Surrogate-model predictions

* ZnGaInO4 [P2/m], zinc-site magnesium neighboring vanadium at an interstitial site, modeled as an ordered alloy: ML-predicted hybrid DFT (HSE06) pair binding energy for (Mg(Zn)–vanadium(i))••• from Mg(Zn)× + vanadium(i)••• (energy released on pairing) 0.02 eV
* corundum (Al2O3), oxygen-site fluorine neighboring aluminum-site scandium: estimated hybrid DFT (HSE06) pair binding energy for neutral defects (energy released on pairing) 1.05 eV
* 2H-WSe2 [P63/mmc], vacancy of W next to interstitial Ni: estimated hybrid DFT (HSE06) pair binding energy for E_F at midgap (energy released on pairing) 1.44 eV
* ordered Hf0.5Zr0.5O2 [Pc], hafnium-site iron neighboring copper at an interstitial site, modeled as an ordered alloy: ML-estimated hybrid DFT (HSE06) pair binding energy for (Fe(Hf)–Cu(i))•• from Fe(Hf)× + Cu(i)•• (energy released on pairing) 0.71 eV
* quartz (SiO2) [P3_221], silicon-site strontium neighboring a native oxygen interstitial: surrogate hybrid DFT (HSE06) pair binding energy for (Sr(Si)–O(i))× from Sr(Si)× + O(i)× (energy released on pairing) 2.63 eV
* Si2N2O [Cmc2_1], nitrogen-on-oxygen antisite defect neighboring silicon-site scandium: ML-hybrid DFT (HSE06) (remark: shallow levels aren't counted) transition level ε(+2/+1) measured from the VBM 0.73 eV
* wurtzite GaN, nitrogen monovacancy neighboring fluorine at an interstitial site: ML-estimated hybrid DFT (HSE06) pair binding energy for E_F at midgap (energy released on pairing) 1.72 eV
* h-BN [P6_3/mmc], boron-site hafnium neighboring boron-site indium: ML-estimated hybrid DFT (HSE06) pair binding energy for (Hf(B)–In(B))• from Hf(B)• + In(B)× (energy released on pairing) 0.36 eV
* ZrSiO4 [I4_1/amd], oxygen-site nitrogen neighboring zirconium-site sodium: ML-estimated hybrid DFT (HSE06) (remark: shallow levels aren't counted) transition level ε(−1/−2) measured from the VBM 2.51 eV
* beta-Ga2O3, gallium-site boron neighboring gallium-site zinc: estimated hybrid DFT (HSE06) pair binding energy for E_F at midgap (energy released on pairing) 0.17 eV
* TiO2 [P4_2/mnm], Pd(i) diffusion, rutile, +3 charge state: ML-predicted hybrid DFT (HSE06) migration barrier 1.03 eV
* sphalerite ZnSe, selenium-site carbon neighboring selenium-site fluorine: ML-estimated hybrid DFT (HSE06) pair binding energy for (C(Se)–F(Se))• from C(Se)× + F(Se)• (energy released on pairing) 0.33 eV